Surrogate-model predictions

With surrogate HSE, we obtain for a nearest-neighbor Zr_{Hf}–Cu_{i} pair in o-hafnium(IV) oxide (space group Pca21) (remark: shallow levels aren't counted) a charge-state transition level (2-/3-) referenced to the VBM of 5.91 eV.